Surrogate-model predictions

Pn-3m Ag2O(100) on F-43m BAs(110)
functional: ML-r2SCAN+rVV10
interface separation energy: 1.35 J/m2